{"formula": "W0.51Sn0.44Al0.05O2.485 glass", "xc": "ML-r²SCAN+rVV10", "remark": "a learned potential made the glass", "dens. [g/cm^3]": 5.98}